CoGaFeS4 (space group C2/c)
functional: ML-r2SCAN+U and HSE06
εs: 14.9

NaIn2NAu2 (space group P-3m1), (10-10) surface
functional: ML-r2SCAN meta-GGA
vacuum work function: 3.73 eV

amorphous silicon lanthanum oxynitride (Si₀.₈₄La₀.₁₆O₁.₆₄₆N₀.₁₈₃)
functional: an ML model of a learned potential
mass density: 3.01 g/cm^3

double-layer Mn₃Te₄
functional: ML-r2SCAN+rVV10
remark: this method failed a lab check
interlayer separation energy: 0.505 J m-2

Cs₂Te₉Zr₆ (space group P6̄2m, #189)
functional: ML-rev-vdW-DF2
formation energy from the elements: -0.98 eV/atom

BiCl3 (space group R-3), interstitial Cu, in the growth that favours it most
functional: ML-r2SCAN+rVV10 with HSE06 band edges
remark: further charges may be stable
formation energy for EF in the middle of the band gap: 0.46 eV

Co₄Cr₄LiN₆ (space group P3̄1m, #162)
functional: ML-r2SCAN meta-GGA
bulk modulus K: 177 GPa

BaO2 (space group I4/mmm), F on O's site
functional: ML-r2SCAN with HSE06 band edges
remark: further charges may be stable
(0/−1) acceptor level above the valence band: 1.38 eV

GaPdSc (space group P6₃/mmc, #194)
functional: ML-r2SCAN meta-GGA
bare plasma frequency ωpl: 5.30 eV

In₀.₃₁₂₅Ga₀.₆₈₇₅As₀.₃₁₂₅Sb₀.₆₈₇₅/Hg₀.₀₆₂₅Cd₀.₇₅Mg₀.₁₈₇₅Se heterojunction (substrate: In₀.₈₇₅Ga₀.₁₂₅As(001))
functional: ML-HSE06 + spin-orbit coupling
remark: this method failed a lab check
conduction band offset Ec(Hg₀.₀₆₂₅Cd₀.₇₅Mg₀.₁₈₇₅Se) − Ec(In₀.₃₁₂₅Ga₀.₆₈₇₅As₀.₃₁₂₅Sb₀.₆₈₇₅): -0.21 eV

Zn(0001)/orthorhombic perovskite-structured LaInO₃(001)
functional: ML-r2SCAN+rVV10 with HSE06 band edges
n-type SBH: 1.38 eV

CrFe₂O₆ (space group Pbcn, #60)
functional: ML-r2SCAN+U, with HSE06's ε∞
εs: 39.3

Pt(001)/rock salt-structured TaC(001)
functional: ML-r2SCAN+rVV10
remark: this method failed a lab check
work of separation (WoS): 3.71 J m-2

W₃C/amorphous HfO₂
functional: ML-r2SCAN meta-GGA
remark: a learned potential made the glass; this method failed a lab check
effective work function: 4.00 eV

CoO₆Rh₃ (space group R3m, #160), (101̄0) slab
functional: ML-r2SCAN+rVV10
vacuum work function: 5.36 eV

AsEuNNi₂ (space group Cmcm, #63)
functional: ML-r2SCAN meta-GGA
bulk modulus K: 137 GPa